Machine-learning estimates for real and hypothetical materials:

| Crystal | Symmetry | Case | Functional | Remark | Result |
|---|---|---|---|---|---|
| Ta4V5Cd | Im-3m | - | ML-DFT-r2SCAN | - | elastic shear modulus 58 GPa |
| monoclinic Be2ZnAlTeSe3 | Cm, no. 8 | - | ML-r2SCANh | without LO-TO splitting | maximum zone-center phonon frequency (no LO-TO splitting) 523 cm-1 |
| trigonal Li5In4 | P-3m1, no. 164 | (0001) face | ML-RPBE | - | RPBE-calculated hydrogen adsorption energy ΔE_H* 0.11 eV |
| monoclinic Pd8Y2Se | C2/m, no. 12 | - | ML-DFT-r2SCAN | - | formation enthalpy -0.68 eV per atom |
| interface of Zn0.625Mg0.375S0.125Se0.875 with AlP, strained to GaAs (001) | - | - | ML-HSE06 with spin–orbit coupling | this method failed a lab check | Ec(AlP) - Ec(Zn0.625Mg0.375S0.125Se0.875) -0.37 eV |
| monoclinic Pd13Hf2 | C2/m, no. 12 | - | ML-DFT-r2SCAN | - | formation enthalpy -0.51 eV per atom |
| rhombohedral Sr7W4O15 | R32, no. 155 | - | ML-DFT-r2SCAN | - | predicted bandgap energy 0.72 eV |
| cubic K7Al7In8Fe6Co | P213, no. 198 | - | ML-DFT-r2SCAN | - | bulk modulus 32.4 GPa |
| Pt(001) on C-ended W2C(110) (ζ-Fe2N structure) | - | - | ML-r2SCAN+rVV10 | this method failed a lab check | work of separation W_sep 3.93 J/m^2 |
| hexagonal LuScO3 | P63cm, no. 185 | - | an ML model of an optimally tuned hybrid | - | predicted bandgap energy 5.66 eV |
| amorphous Al2O3 with a crystalline Ti3AlC4 overlayer, with 4.5 O/nm² at the interface | - | - | ML-DFT-r2SCAN | a learned potential made the glass; this method failed a lab check | gate electrode EWF 3.66 eV |
| amorphous Si79Hf13P8 oxide | - | - | ML-r2SCAN with HSE06's shift | a learned potential made the glass; this method failed a lab check | predicted band gap energy by the Tauc method 6.65 eV |
| amorphous SiO2 with a RhZr overlayer | - | - | ML-DFT-r2SCAN | a learned potential made the glass; this method failed a lab check | gate electrode EWF 3.72 eV |
| tetragonal ScCuIrGa2Al10 | P4mm, no. 99 | - | ML-DFT-PBEsol | - | bulk modulus 101 GPa |
| PdZn/ZnO(0001) metal-semiconductor junction | - | - | ML-r2SCAN with HSE06 band edges | this method failed a lab check | barrier height ΦBn 0.15 eV |
| Ta14.8Zr9.3Ti6.8O69.1 glass | - | - | ML-r2SCAN with HSE06's shift | a learned potential made the glass; this method failed a lab check | predicted band gap energy by the Tauc method 4.42 eV |
| a-SiO2/a-HfO2 (oxide layer: 50% In + 50% Nb, 3.6×10¹⁴ cations/cm²) | - | - | ML-DFT-r2SCAN | a learned potential made the glass; this method failed a lab check; the HfO2 is largely crystalline | ΔVT -0.139 V |
| Ti–K–O–N glass (26.5 at.% Ti, 21.7 at.% K, 28 at.% O and 23.9 at.% N) | - | - | ML-r2SCAN+rVV10 | a learned potential made the glass | ΔE_form -2.10 eV per atom |
| tetragonal BaCuFeO3 | P4/nmm, no. 129 | - | ML-r2SCAN+U and HSE06 | - | εs 17.0 |
| TiAl3(101) grown on GaSb(100), lattice match 2 | - | - | ML-r2SCAN+rVV10 | this method failed a lab check | work of separation W_sep 2.28 J/m^2 |
| Nb5Te4(110) grown on Ag(111), lattice match 2 | - | - | ML-r2SCAN+rVV10 | this method failed a lab check | work of separation W_sep 1.08 J/m^2 |
| InGaS glass (atomic ratio In:Ga:S = 25:13:62) | - | - | ML-r2SCAN+rVV10 | a learned potential made the glass | Young's modulus E 38.6 GPa |
| triclinic Fr4K2Pa3In11Br33 | P-1, no. 2 | (001) face | an ML model of the study of adsorption in HSE06+D4 (starting from r2SCAN+rVV10's structures) | - | adsorption energy of hydrogen from HSE06 with the D4 dispersion correction 0.31 eV |
| YScO4 | P312 | - | ML-DFT-r2SCAN | - | εs 14.9 |